Approximate values: calculated results with some random noise added.

With exchange and correlation described by approximate r2SCAN meta-GGA, the segregation energy at the deepest site for a solid solution of arsenic in silver at a temperature of 400 K is -0.34 eV.
In approximate r2SCAN meta-GGA, the segregation energy at the deepest site associated with a solid solution of silicon in aluminum at a temperature of 650 K is about -0.02 eV.
Within approximate r2SCAN meta-GGA, the segregation energy at the deepest site for a solid solution of calcium in ruthenium at a temperature of 600 K comes to about -2.02 eV.
Our approximate r2SCAN meta-GGA estimate of the segregation energy at the deepest site for Zn in Al at 850 K is about -0.28 eV.
What does approximate r2SCAN meta-GGA give for the segregation energy at the deepest site of a solid solution of zirconium in aluminum at a temperature of 450 K? about -0.94 eV.
Based on approximate r2SCAN meta-GGA, the segregation energy at the deepest site for a solid solution of hafnium in silver at a temperature of 800 K is estimated at about -0.06 eV.
Method: approximate r2SCAN meta-GGA; property: segregation energy at the deepest site; structure: O dissolved in Co (hcp) at 450 K; value: -0.41 eV.
Approximate r2SCAN meta-GGA predicts the segregation energy at the deepest site for a solid solution of carbon in iridium at a temperature of 900 K to be -1.65 eV.
Result for a solid solution of zirconium in tantalum at a temperature of 700 K, approximate r2SCAN meta-GGA level, segregation energy at the deepest site: about -0.9 eV.
With the approximate r2SCAN meta-GGA functional, the segregation energy at the deepest site for Ta in Cu at 500 K works out to about -0.54 eV.
The table lists the approximate r2SCAN meta-GGA segregation energy at the deepest site for a solid solution of silicon in cobalt at a temperature of 700 K as about -0.32 eV.
If you need the segregation energy at the deepest site for a solid solution of palladium in nickel at a temperature of 550 K, approximate r2SCAN meta-GGA gives -1.0 eV.
Within the approximate r2SCAN meta-GGA approximation, the segregation energy at the deepest site for Sc in Al at 600 K takes the value -0.76 eV.
System: a solid solution of carbon in palladium at a temperature of 900 K; functional: approximate r2SCAN meta-GGA; segregation energy at the deepest site: -0.53 eV.
The approximate r2SCAN meta-GGA result for the segregation energy at the deepest site of a solid solution of carbon in molybdenum at a temperature of 500 K is -2.70 eV.
